Estimates from a network trained on simulations.

monoclinic Ti2LiN3 (space group C2/m, monoclinic); ML-GGA-PBEsol; bulk modulus B0: 211 GPa